Surrogate-model predictions

crystal	functional	remark	work of separation [J/m²]
RuP2(010)/MgTi2O5(001)	ML-r2SCAN+rVV10	-	0.83
MoP(0001)/BaZnF4(010)	ML-r2SCAN+rVV10	this method failed a lab check: work of separation	0.86